Machine-learning estimates, not calculations

1. AlGaN$_2$ (010) [wurtzite (10-10)] covered by RbDyO$_2$ (0001): ML-estimated r2SCAN+rVV10 interfacial work of separation 0.52 J m⁻²
2. SrGa$_2$Te$_4$ (010) covered by Ag$_2$GeS$_3$ (010): ML-estimated r2SCAN+rVV10 interfacial work of separation 0.57 J m⁻²
3. cadmium oxide (100) covered by lutetium pyrosilicate (110): ML-estimated r2SCAN+rVV10 interfacial work of separation 1.22 J m⁻²
4. trinickel phosphide (100) covered by scandium monoselenide (100): ML-estimated r2SCAN+rVV10 interfacial work of separation 2.31 J m⁻²
5. scandium trialuminide (100) covered by dimolybdenum nitride (001): ML-estimated r2SCAN+rVV10 interfacial work of separation 3.77 J m⁻²
6. titanium disilicide (111) (Fddd) covered by MgAg (100): ML-estimated r2SCAN+rVV10 interfacial work of separation 1.84 J m⁻²
7. AgScSe$_2$ (10$\bar{1}$4) covered by molybdenum diboride (10$\bar{1}$4): ML-estimated r2SCAN+rVV10 (remark: this method failed a lab check: work of separation) interfacial work of separation 1.33 J m⁻²
8. film of chromium (110) on corundum-type gallium oxide (11$\bar{2}$0): ML-estimated r2SCAN+rVV10 (remark: this method failed a lab check: a work of adhesion's change between two substrates) interfacial work of separation 2.76 J m⁻²